# A fitted model's guesses for real and hypothetical materials

According to an ML model of a dielectric-dependent hybrid with spin–orbit coupling, the PbZr0.5Ti0.5O3/CaSnO3 heterojunction (substrate: BaTiO3(001)) (remark: this method failed a lab check) has a CBO (second layer relative to the first layer) of -0.01 eV. At the ML-r²SCAN level, the (001) surface of Rb12Hg11SnSb12Se36 (Cm) shows a γ_surf of 0.18 J m-2. At the ML-r²SCAN level, ordered YAl0.5Ga0.5Zn (Pmmm, #47) shows a bulk modulus of 78 GPa. According to ML-r²SCAN+rVV10, Y2MoO6 (010) with an Ag (110) overlayer (remark: this method failed a lab check) has a work of separation (WoS) of 0.76 J m-2. At the ML-r²SCAN level, Mg4Zr4SiPb3 (R-3m, #166) shows an ωp of 2.64 eV. According to ML-HSE06 with spin–orbit coupling, the In0.6875Ga0.3125As/MgS0.5Se0.1875Te0.3125 heterojunction (substrate: InP(001)) (remark: this method failed a lab check) has a VBO (first layer relative to the second layer) of 1.08 eV. According to an ML model of a dielectric-dependent hybrid with spin–orbit coupling, β-Al0.5In0.25Ga1.25O3/β-Al0.5Ga1.5O3 on β-Al0.25Ga1.75O3(001) (remark: this method failed a lab check) has a CBO (second layer relative to the first layer) of 0.21 eV. At the ML-r²SCAN level, Si at infinite dilution in niobium shows a solution energy E_sol (elemental solute reference) of -1.10 eV. According to ML-r²SCAN with HSE06 band edges, an Ag interstitial in AgSi2P3 (Cc, #9) (remark: further charges may be stable) has an ε(+/0) − Ev of 0.96 eV. At the ML-r²SCAN+rVV10 level, amorphous Sn64Ta27W9 oxide (remark: a learned potential made the glass) shows an E_form of -2.15 eV atom⁻¹. At the ML model of a dielectric-dependent hybrid with spin–orbit coupling level, β-Al0.5Ga1.5O3/β-Al0.75In0.5Ga0.75O3 on β-Al0.5Ga1.5O3(010) (remark: this method failed a lab check) shows a VBO (first layer relative to the second layer) of -0.02 eV. At the ML-r²SCAN+U level, Sn6Mo3S2O14 (Pnma, #62) shows a G-modulus of 22.2 GPa. According to ML-r²SCAN, Ba6Cu2Sn7 (C2/m, #12) has an estimated energy gap of 0.00 eV. According to ML-r²SCAN+rVV10, the Cu (111)/TiSi (210) interface (remark: this method failed a lab check) has an interfacial cleavage energy of 3.00 J m-2. At the ML-r²SCAN level, the a-HfO2/crystalline CoTlN2 interface, interfacial oxygen 4.5 nm⁻² (remark: a learned potential made the glass; this method failed a lab check) shows a metal gate effective work function of 4.87 eV. According to ML-r²SCAN+rVV10, NiAl(110) on Li2O(111) (antifluorite structure) (remark: this method failed a lab check) has an interfacial cleavage energy of 0.51 J m-2. At the ML-r²SCAN level, the CdTe (110)–Pb interface shows an interfacial energy per unit area (γ_int) of 0.28 J m-2. At the ML-r²SCAN+U+rVV10 level, FrFe2Cl7 (P1, #1) shows an estimated energy gap of 2.36 eV. At the ML model of a dielectric-dependent hybrid with spin–orbit coupling level, BaHf0.25Ti0.75O3/PbHf0.25Ti0.75O3 on KTa0.5Sb0.5O3(001) (remark: this method failed a lab check) shows a VBO (first layer relative to the second layer) of -1.01 eV. According to an ML model of a dielectric-dependent hybrid with spin–orbit coupling, K0.5Ag0.5NbO3/BaTiO3 on CaTiO3(001) (remark: this method failed a lab check) has a CBO (second layer relative to the first layer) of 0.50 eV. At the ML-r²SCAN+rVV10 level, melt-quenched amorphous (CaO)0.474(GeO2)0.474(B2O3)0.053 (remark: a learned potential made the glass) shows an E_form of -2.48 eV atom⁻¹. At the ML-r²SCAN level, ordered Mg0.6Cd0.4O (R-3m, #166) shows an electron effective mass m* of 0.31 m₀. At the ML-r²SCAN level, melt-quenched amorphous (Y2O3)0.379(SiO2)0.621 (remark: a learned potential made the glass) shows an estimated electronic band gap taking tail states into account of 4.59 eV. According to ML-r²SCAN+U+rVV10, Mn2VBr6 (C2/m, #12) has a hole eff. mass of 6.0 m₀.